Estimated by a model fitted to DFT

Formula, Method, Remark, Result
Ge (100)/Pb2O3 (10-1), ML-estimated r²SCAN+rVV10, -, separation work 1.9 J/m²
LaRh2 (100)/rhombohedral MoS2 (0001), ML-estimated r²SCAN+rVV10, this method failed a lab check: work of separation, separation work 1.41 J/m²
ZrRh3 (100)/Au (110), ML-estimated r²SCAN+rVV10, -, separation work 3.78 J/m²
Ta2B (101)/Co2AlSi2 (01-11), ML-estimated r²SCAN+rVV10, -, separation work 4.01 J/m²
Cd (0001)/Ni2B (101), ML-estimated r²SCAN+rVV10, "this method has passed no lab check, and failed one on pairs that react", ideal work of separation (W_sep) 2.48 J/m²
TiN (100)/GdNbO4 (110), ML-estimated r²SCAN+rVV10, this method failed a lab check: work of separation, separation work 1.23 J/m²
NbSe2 (0001)/cubic GeTe (100), ML-estimated r²SCAN+rVV10, this method failed a lab check: work of separation, separation work 0.44 J/m²
CaCN2 (01-12)/CoF2 (101), ML-estimated r²SCAN+rVV10, -, separation work 0.8 J/m²
NiS (11-20)/cubic GaN (110), ML-estimated r²SCAN+rVV10, this method failed a lab check: work of separation, separation work 1.04 J/m²
BaNb7O9 (001)/ZnAl2Te4 (100), ML-estimated r²SCAN+rVV10, this method failed a lab check: work of separation, separation work 0.59 J/m²
Ag (111)/TaN-terminated tungsten carbide-structured TaN (10−11), ML-estimated r²SCAN+rVV10, "this method has passed no lab check, and failed one on pairs that react", ideal work of separation (W_sep) 2.07 J/m²
P42/nmc HfO2(001) on P63mc AlN(10-10), ML-estimated r²SCAN+rVV10, -, separation work 2.32 J/m²
PtS (100)/CaCl2 (100), ML-estimated r²SCAN+rVV10, -, separation work 0.5 J/m²
Ta (110)/V-terminated SrVO3 (001), ML-estimated r²SCAN+rVV10, "this method has passed no lab check, and failed one on pairs that react", ideal work of separation (W_sep) 3.65 J/m²
KCuO2 (010)/SrAgP (10-12), ML-estimated r²SCAN+rVV10, -, separation work 0.89 J/m²
LaB6 (111)/FeAs2 (001), ML-estimated r²SCAN+rVV10, this method failed a lab check: work of separation, separation work 1.9 J/m²
Ta2C (01-11)/MnAs (10-11), ML-estimated r²SCAN+rVV10, -, separation work 2.8 J/m²
As (0001)/CaPtO3 (010), ML-estimated r²SCAN+rVV10, this method failed a lab check: work of separation, separation work 0.9 J/m²
TiIr3 (110)/TbZn (110), ML-estimated r²SCAN+rVV10, -, separation work 4.28 J/m²
Pbcn W2C(010) on Fm-3m ZrO2(110), ML-estimated r²SCAN+rVV10, this method failed a lab check: work of separation, separation work 2.66 J/m²
TiGe2 (010)/TaB2 (10-11), ML-estimated r²SCAN+rVV10, -, separation work 2.26 J/m²
CoAl (110)/ZnIn2Se4 (100), ML-estimated r²SCAN+rVV10, this method failed a lab check: work of separation, separation work 1.39 J/m²
PdGe (011)/BiTaO4 (010), ML-estimated r²SCAN+rVV10, this method failed a lab check: work of separation, separation work 0.92 J/m²
Fm-3m PtIn2(111) on Im-3m Na(111), ML-estimated r²SCAN+rVV10, -, separation work 1.18 J/m²
Ta2GaC (0001)/YH2 (110), ML-estimated r²SCAN+rVV10, -, separation work 2.07 J/m²
NaBr (100)/Ba3V2O8 (0001), ML-estimated r²SCAN+rVV10, -, separation work 0.33 J/m²
LaSeF (10-12)/As2S3 (010), ML-estimated r²SCAN+rVV10, -, separation work 0.48 J/m²
P42/mnm MoO2(101) on Pnnm FeP2(001), ML-estimated r²SCAN+rVV10, this method failed a lab check: work of separation, separation work 2.6 J/m²
YB4 (100)/RuAl2 (001), ML-estimated r²SCAN+rVV10, this method failed a lab check: work of separation, separation work 2.37 J/m²
TaNi2 (112)/Al (100), ML-estimated r²SCAN+rVV10, -, separation work 4.12 J/m²
C2/c Ta6S(10-1) on Pm-3m TbZn(110), ML-estimated r²SCAN+rVV10, -, separation work 2.96 J/m²
P21/m MoTe2(001) on Fm-3m TbTe(100), ML-estimated r²SCAN+rVV10, -, separation work 0.76 J/m²